The (101) surface of MgPtZn (Imma) was studied in an ML model of the study of adsorption in HSE06 (starting from r2SCAN's structures), where its H adsorption energy (HSE06) equals -0.32 eV.
The (111) surface of Pd6Cd2B (Fm-3m) was studied in an ML model of the study of adsorption in HSE06 (starting from r2SCAN+rVV10's structures), where its S adsorption energy (HSE06) equals -1.24 eV.
Within ML-RPBE, the (001) surface of ordered La6Zr6.75Ti2.25Sc5 (I4/mcm) is found to have an E_ads(N) from RPBE of -2.82 eV.
Within ML-DFT-r2SCAN, the (001) surface of Y4Li3Pd16 (P4/mmm) is found to have a hydrogen adsorption energy calculated with the r²SCAN functional of -0.72 eV.
Within ML-DFT-r2SCAN, the (010) surface of Au3In2Ge (Cmc21) is found to have a *OOH adsorption energy ΔE from r2SCAN of 3.37 eV.
The (105) surface of TiNb4C5 (Immm) was studied in an ML model of the study of adsorption in HSE06 (starting from r2SCAN's structures), where its H adsorption energy (HSE06) equals 0.11 eV.
Within an ML model of the study of adsorption in HSE06+D4 (starting from r2SCAN's structures), the (10-12) surface of Ba3Zr8N12 (P-3m1) is found to have a Cl adsorption energy (HSE06+D4) of -2.77 eV.
The (100) surface of Os5Ga2Si (I4/mmm) was studied in ML-RPBE, where its E_ads(O) from RPBE equals -0.01 eV.
Within ML-RPBE, the (111) surface of HfF2Pd (P4/mmm) is found to have an E_ads(C) from RPBE of 3.35 eV.
Within an ML model of the study of adsorption in HSE06 (starting from r2SCAN+rVV10's structures), the (010) surface of CsRb2AsSe3S (Pnma) is found to have a H adsorption energy (HSE06) of 0.53 eV.
The (0001) surface of RhTe (R-3m) was studied in an ML model of the study of adsorption in HSE06+D4 (starting from r2SCAN+rVV10's structures), where its HSE06-D4 adsorption energy of CO equals -0.20 eV.
Within ML-DFT-r2SCAN, the (111) surface of AgAlMoTeO8 (P-1) is found to have a *CH3 adsorption energy ΔE from r2SCAN of 0.21 eV.
Within an ML model of the study of adsorption in HSE06+D4 (starting from r2SCAN's structures), the (10-10) surface of HfPtGa (P-62c) is found to have a F adsorption energy (HSE06+D4) of -2.61 eV.
The (100) surface of Ga3Co2Ni8Ge5Te7 (P-1) was studied in ML-RPBE, where its E_ads(S) from RPBE equals -0.25 eV.
The (10-10) surface of TbPt3Cu2 (P6/mmm) was studied in an ML model of the study of adsorption in HSE06 (starting from r2SCAN's structures), where its O adsorption energy (HSE06) equals -1.17 eV.
Within an ML model of the study of adsorption in HSE06+D4 (starting from r2SCAN+rVV10's structures), the (114) surface of HgCd2MnSe4 (P-4m2) is found to have a S adsorption energy (HSE06+D4) of 0.61 eV.
The (111) surface of Ti3Co3C (Fd-3m) was studied in ML-DFT-r2SCAN, where its hydrogen adsorption energy calculated with the r²SCAN functional equals -1.14 eV.
The (110) surface of ScMgRhZn (F-43m) was studied in ML-RPBE, where its energy of adsorption of OH (GGA-RPBE) equals -1.53 eV.
The (10-11) surface of V (P63/mmc) was studied in ML-RPBE, where its energy of adsorption of OH (GGA-RPBE) equals -1.96 eV.
The (1-10) surface of Ga2Si (P-1) was studied in ML-RPBE, where its E_ads(H) from RPBE equals 0.15 eV.
The (110) surface of kesterite-type Cu2ZnGeTe4 was studied in an ML model of the study of adsorption in HSE06+D4 (starting from r2SCAN's structures), where its S adsorption energy (HSE06+D4) equals -0.10 eV.
The (11-2) surface of Ti2Ta3Si4 (P21/c) was studied in ML-RPBE, where its E_ads(Cl) from RPBE equals -1.87 eV.
The (100) surface of Cd2Cr3InS8 (P4332) was studied in an ML model of the study of adsorption in HSE06 (starting from r2SCAN's structures), where its H adsorption energy (HSE06) equals 0.07 eV.
The (101) surface of ordered Zn2Sn0.125Si0.875O4 (I-4) was studied in an ML model of the study of adsorption in HSE06+D4 (starting from r2SCAN's structures), where its F adsorption energy (HSE06+D4) equals 1.42 eV.